# Predictions of a model fitted to DFT for materials that may not exist (not simulated directly)

With ML-r2SCAN with HSE06 band edges, we obtain for F on Se's site in LaBiCu2O2Se2 (P4mm) (in the growth that favours it most) (remark: further charges may be stable) an energy of formation for net charge +1 with the electron chemical potential at the VBM of 0.94 eV.

Calculations on a nitrogen interstitial in AlN (P63mc, #186) (in the growth regime where the defect forms most readily) with ML-r2SCAN with HSE06 band edges (remark: further charges may be stable) yield an energy of formation for net charge +1 with the electron chemical potential at the VBM of 3.67 eV.

With ML-r2SCAN+rVV10 with HSE06 band edges, we obtain for tin substituting for indium in In2Ag2TeSe3 (C2, #5) (in the growth regime where the defect forms most readily) (remark: further charges may be stable) an energy of formation for net charge +1 with the electron chemical potential at the VBM of -0.19 eV.

Calculations on a selenium-on-cadmium antisite defect in ordered CdSe0.75S0.25 (Pmn21, #31) (in the growth regime where the defect forms most readily) with ML-r2SCAN+rVV10 with HSE06 band edges (remark: further charges may be stable) yield an energy of formation for net charge +1 with the electron chemical potential at the VBM of 1.03 eV.

With ML-r2SCAN with HSE06 band edges, we obtain for nickel substituting for sodium in Na2O (Fm-3m, #225) (in the growth regime where the defect forms most readily) (remark: further charges may be stable) an energy of formation for net charge +1 with the electron chemical potential at the VBM of -0.59 eV.

With ML-r2SCAN with HSE06 band edges, we obtain for vanadium substituting for gallium in tetragonal double perovskite GaSr2SbO6 (in the growth regime where the defect forms most readily) (remark: further charges may be stable) an energy of formation for net charge +1 with the electron chemical potential at the VBM of -1.73 eV.

With ML-r2SCAN with HSE06 band edges, we obtain for oxygen substituting for nitrogen in Th2N2Te (P63/mmc, #194) (in the growth regime where the defect forms most readily) (remark: further charges may be stable) an energy of formation for net charge +1 with the electron chemical potential at the VBM of -1.85 eV.

Calculations on fluorine substituting for oxygen in CdCsP3O9 (Pnma, #62) (in the growth regime where the defect forms most readily) with ML-r2SCAN with HSE06 band edges (remark: further charges may be stable) yield an energy of formation for net charge +1 with the electron chemical potential at the VBM of -2.58 eV.

Calculations on chromium substituting for copper in AlInCu2S4 (I-42m, #121) (in the growth regime where the defect forms most readily) with ML-r2SCAN with HSE06 band edges (remark: further charges may be stable) yield an energy of formation for net charge +1 with the electron chemical potential at the VBM of 0.42 eV.

Calculations on a silver vacancy in SnAg3P7 (P21/m, #11) (in the growth regime where the defect forms most readily) with ML-r2SCAN with HSE06 band edges (remark: further charges may be stable) yield an energy of formation for net charge +1 with the electron chemical potential at the VBM of 1.40 eV.

With ML-r2SCAN with HSE06 band edges, we obtain for As vacancy in Cd2SnGeAs4 (I-4) (in the growth that favours it most) (remark: further charges may be stable) an energy of formation for net charge +1 with the electron chemical potential at the VBM of 1.47 eV.

Calculations on interstitial H in GaSb4As3 (Pbcn) (in the growth that favours it most) with ML-r2SCAN+rVV10 with HSE06 band edges (remark: further charges may be stable) yield an energy of formation for net charge +1 with the electron chemical potential at the VBM of 1.10 eV.